Estimates, from a fitted model

For each compound: ML-estimated electron affinity χ [eV]; ML-estimated heat conductivity [W/(m K)]; ML-estimated melting point [kelvin]
Li4Ba2Ca(SiN3)2 | -0.01 2.3 1484
SnGe2H5CI3 | 3.60 1.0 483
P1.25As0.75H18WC6Cl4 | 2.90 1.7 355
Cs2HgBi2S5 | 3.09 0.43 963
manganese gallium phosphide (Mn0.1Ga0.9P) (F-43m) | 4.34 12 1433
Ge2Rh2Se5 | 4.56 4.3 1091
CH6ISnBr3 | 3.42 0.74 386
indium gallium antimonide (In3GaSb4) (I-42m) | 4.31 6.1 828
MnHg3C2ClO2 | 3.58 1.4 793
Cs9Rb6B2P7 | 0.91 0.57 835
Mn0.85O1.15N2 | 2.96 3.4 777
BaGeCu2Te4 | 4.12 1.0 1057
OH6NSnCl3 (Pc) | 2.86 0.66 455
Sr7Se4S3 | 1.94 5.6 2246
SnH5CO3N2 | 2.82 1.3 554
SnH6Br3NO | 3.09 0.65 478